Estimated by a model fitted to DFT

ML-r²SCAN+rVV10 gives 1:2 ordered perovskite Ba3MgNb2O9(11-20) covered by CsCl-type HoRh(110) (remark: this method failed a lab check: work of separation) a work of separation of 1.78 J/m².
ML-r²SCAN+rVV10 gives tetragonal Nb3B2(110) covered by CaCu5-type ThIr5(11-21) a work of separation of 5.31 J/m².